Rough figures, taken from calculations and perturbed at random

| Compound | Symmetry | Case | Functional | Remark | Result |
|---|---|---|---|---|---|
| In2O3 | Ia-3 | Au interstitial in charge state +1, bixbyite | approximate r2SCAN | - | activation energy for migration (in all three dimensions) 1.46 eV |
| LaAlO3 | R-3c | O-site F with an adjacent O vacancy, q = +1, rhombohedral | approximate HSE06 | At the highest saddle the closed shell isn't the lowest electronic state | diffusion barrier (in all three dimensions) 3.1 eV |
| TiO2 | I41/amd | migration of interstitial Ag, anatase, charge +2, unpaired electrons: 1 | approximate HSE06 | - | migration barrier (in all three dimensions) 1.49 eV |
| BN | - | Si interstitial carrying total charge 0, hexagonal, unpaired electrons: 2 | approximate r2SCAN | - | migration energy (within the (0 0 1) plane) 0.61 eV |